ML estimates for real and hypothetical materials:

Na5Pd3Sn12 in P-1 by ML-r²SCAN+U -> heat of formation -0.3 eV/atom